Neural-network predictions for materials that may not exist (not simulated directly).

According to ML-r²SCAN, a dilute Si solute in Hf [P63/mmc] has a solution energy relative to the elemental solute of -0.59 eV.
At the ML-r2SCAN+rVV10 level, a dilute solid solution of sulfur in hexagonal C [P63/mmc] shows a solution energy relative to the elemental solute of 4.54 eV.